Estimates, from a fitted model

# ML-estimated bulk modulus [GPa]; ML-estimated thermal conductivity [W/m·K]; ML-estimated volume per atom [Å^3]; ML-estimated rigidity modulus [GPa]; ML-estimated θ_D [K]
La0.2Lu0.8F3 is 100 2.65 12.67 46.2 341
Ta0.24W0.76 is 280 112 16.27 137 352
FeK2N3 is 44 4.88 17.26 21.2 326
Ag2Zn2SmF9 is 73 0.91 13.49 22.3 279
BaPtP3 is 80 3.09 21.4 38.2 300
Al6P is 80 34.2 18.20 40.0 465
SiMo2As4 is 120 6.2 17.69 75 383
CoMoZr is 180 15.3 16.01 55 316